Predictions of a model fitted to DFT for real and hypothetical materials (not simulated directly):

In<sub>2</sub>AsP–amorphous B<sub>0.6</sub>Tm<sub>0.4</sub>N<sub>1.5</sub> interface | ML-r2SCAN with hybrid band edges (remark: a learned potential made the glass; this method failed a lab check; 4f levels left out) | electron barrier from In<sub>2</sub>AsP into B<sub>0.6</sub>Tm<sub>0.4</sub>N<sub>1.5</sub>: 2.3 eV
bilayer HfNBr | ML-r2SCAN+rVV10 (remark: this method failed a lab check) | ideal work of separation: 0.25 J m-2
melt-quenched amorphous La–Al–O–N (25.9 at.% La, 20.4 at.% Al, 22 at.% O and 31.7 at.% N) | ML-r2SCAN+rVV10 (remark: a learned potential made the glass) | density ρ: 5.3 g/cm³
melt-quenched amorphous Al<sub>24.9</sub>B<sub>11.8</sub>Si<sub>2.8</sub>O<sub>60.6</sub> | ML-r2SCAN (remark: a learned potential made the glass) | total dielectric constant (electronic + ionic): 6.6